ML-DFT-r2SCAN predicts that NaYO2 (R-3m, No. 166) has a volume of 13.7 Å³/atom.